Surrogate-model predictions

Pn-3m SiC2N4(110) on R-3m AgScO2(01-12); estimated r²SCAN+rVV10; work of separation per unit area: 0.55 J/m2
cesium auride (110) [Pm-3m]/hafnium oxide (001) [Pbca]; estimated r²SCAN+rVV10; work of separation per unit area: 0.67 J/m2
P63/mmc NbSe2(0001) on Fm-3m PbTe(100); estimated r²SCAN+rVV10 (remark: this method failed a lab check: work of separation); work of separation per unit area: 0.47 J/m2
interface between lead(001) and SnO2-terminated cubic perovskite-structured barium stannate (001); estimated r²SCAN+rVV10 (remark: this method failed a lab check: a work of adhesion's change between two substrates); interface separation energy: 0.98 J/m2
dihafnium silicide (211) [I4/mcm]/Sc3InN(111) [Pm-3m]; estimated r²SCAN+rVV10; work of separation per unit area: 3.05 J/m2
Nb5Se4(110) [I4/m]/magnesium antimonide (10-11) [P-3m1]; estimated r²SCAN+rVV10 (remark: this method failed a lab check: work of separation); work of separation per unit area: 0.56 J/m2
palladium silicide (0001) [P-62m]/hafnium(10-11) [P63/mmc]; estimated r²SCAN+rVV10; work of separation per unit area: 4.08 J/m2
Fm-3m CdF2(110) on Fm-3m PbSe(110); estimated r²SCAN+rVV10; work of separation per unit area: 0.69 J/m2
YAg(111) [Pm-3m]/gallium nitride (110) [F-43m]; estimated r²SCAN+rVV10 (remark: this method failed a lab check: work of separation); work of separation per unit area: 2.74 J/m2
BaAg5(10-10) [P6/mmm]/dititanium nitride (110) [P42/mnm]; estimated r²SCAN+rVV10; work of separation per unit area: 2.73 J/m2
HfW2(111) [Fd-3m]/neodymium antimonide (100) [Fm-3m]; estimated r²SCAN+rVV10; work of separation per unit area: 2.68 J/m2
Ti8C5(01-15) [R-3m]/Nb5B6(010) [Cmmm]; estimated r²SCAN+rVV10; work of separation per unit area: 4.58 J/m2
copper diselenide (001) [Pnnm]/sodium lutetium sulfide (10-14) [R-3m]; estimated r²SCAN+rVV10 (remark: this method failed a lab check: work of separation); work of separation per unit area: 0.46 J/m2
Ni(111) on V-ended VB2(0001) (aluminium diboride structure); estimated r²SCAN+rVV10 (remark: this method has passed no lab check, and failed one on pairs that react); interface separation energy: 5.47 J/m2
MgPd(111) [Pm-3m]/calcium fluoride (111) [Fm-3m]; estimated r²SCAN+rVV10 (remark: this method failed a lab check: work of separation); work of separation per unit area: 0.54 J/m2
niobium triselenide (10-1) [P21/m]/AgScSe2(0001) [P-3m1]; estimated r²SCAN+rVV10 (remark: this method failed a lab check: work of separation); work of separation per unit area: 0.62 J/m2
TaRu(101) [P4/mmm]/sodium chloride (100) [Fm-3m]; estimated r²SCAN+rVV10 (remark: this method failed a lab check: work of separation); work of separation per unit area: 0.48 J/m2
cobalt aluminide (110) [Pm-3m]/thallium indium disulfide (0001) [P63/mmc]; estimated r²SCAN+rVV10 (remark: this method failed a lab check: work of separation); work of separation per unit area: 0.74 J/m2
CoPt(001) [P4/mmm]/PZT 50/50 (110) [I4mm] [perovskite (100)]; estimated r²SCAN+rVV10 (remark: this method failed a lab check: work of separation); work of separation per unit area: 1.84 J/m2
P42/mnm MoO2(100) on P63/mmc Nb4AlC3(0001); estimated r²SCAN+rVV10; work of separation per unit area: 3.59 J/m2
YCu5(11-21) [P6/mmm]/rhodium(110) [Fm-3m]; estimated r²SCAN+rVV10; work of separation per unit area: 3.99 J/m2
FeAl6(100) [Cmcm]/VTc(100) [Pm-3m]; estimated r²SCAN+rVV10; work of separation per unit area: 5.12 J/m2
palladium diselenide (001) [Pbca]/BaCu2O2(001) [I41/amd]; estimated r²SCAN+rVV10; work of separation per unit area: 0.89 J/m2
silica(100) [I-42d]/barium triselenide (001) [P-421m]; estimated r²SCAN+rVV10; work of separation per unit area: 1.6 J/m2